Surrogate-model predictions

crystal & space group & case & theory & remark & result \\
\hline
monoclinic HfO2 & - & nearest-neighbour configuration of substitutional Mg on the Hf site and an extra O atom between lattice sites & surrogate HSE06 & shallow levels aren't counted & +1/0 charge-state transition energy above the VBM 0.83 eV \\
alpha-Al2O3 & R-3c & iron substituting for aluminum next to interstitial beryllium & ML-HSE06 & shallow levels aren't counted & location of ε(+3/+2) above the valence band edge 0.26 eV \\